Estimated by a model fitted to DFT

- ScF3(110) [Pm-3m] covered by Cu3VSe4(110) [P-43m]: ML-estimated r2SCAN+rVV10 work of separation per unit area 0.54 J m⁻²
- GaN(11-20) [P63mc] covered by CaCd2As2(0001) [P-3m1]: ML-estimated r2SCAN+rVV10 work of separation per unit area 1.06 J m⁻²
- Ti4O5(001) [I4/m] covered by TiN(100) [Fm-3m]: ML-estimated r2SCAN+rVV10 work of separation per unit area 1.59 J m⁻²
- RuAl(110) on TaSi2(0001) (C40 structure): ML-estimated r2SCAN+rVV10 (remark: this method has passed no lab check, and failed one on pairs that react) interface separation energy 4.86 J m⁻²
- InI(001) [Cmcm] covered by Ru(0001) [P63/mmc]: ML-estimated r2SCAN+rVV10 (remark: this method failed a lab check: work of separation) work of separation per unit area 1.3 J m⁻²
- Ti8C5(01-15) [R-3m] covered by PtSi(100) [Pnma]: ML-estimated r2SCAN+rVV10 work of separation per unit area 3.25 J m⁻²
- Pm-3m ZrRu(111) on Cmcm CaAg(010): ML-estimated r2SCAN+rVV10 work of separation per unit area 2.49 J m⁻²
- SrZnO2(100) [Pnma] covered by Co2FeAl(110) [Fm-3m]: ML-estimated r2SCAN+rVV10 (remark: this method failed a lab check: work of separation) work of separation per unit area 1.58 J m⁻²
- Ta5Si3(110) [I4/mcm] covered by NbO(110) [Pm-3m]: ML-estimated r2SCAN+rVV10 work of separation per unit area 2.61 J m⁻²
- Ba2Bi2O5(100) [P21/c] covered by AlN(10-10) [P63mc]: ML-estimated r2SCAN+rVV10 work of separation per unit area 1.16 J m⁻²
- Zn2SnO4(010) [Imma] [spinel (110)] covered by LiZnN(110) [F-43m]: ML-estimated r2SCAN+rVV10 work of separation per unit area 2.42 J m⁻²
- Ag(111)/IrO2(101) (rutile type): ML-estimated r2SCAN+rVV10 (remark: this method has passed no lab check, and failed one on pairs that react) interface separation energy 1.48 J m⁻²
- AgGaTe2(110) [I-42d] covered by LaPb3(110) [Pm-3m]: ML-estimated r2SCAN+rVV10 (remark: this method failed a lab check: work of separation) work of separation per unit area 0.97 J m⁻²
- PbS(110) [Fm-3m] covered by Mg3P2(110) [Ia-3]: ML-estimated r2SCAN+rVV10 work of separation per unit area 1.12 J m⁻²
- F-43m InAs(110) on I-42m Cu2CdGeTe4(001): ML-estimated r2SCAN+rVV10 work of separation per unit area 0.47 J m⁻²
- R-3m CuGaO2(01-12) on Fm-3m SnF3(110): ML-estimated r2SCAN+rVV10 work of separation per unit area 0.58 J m⁻²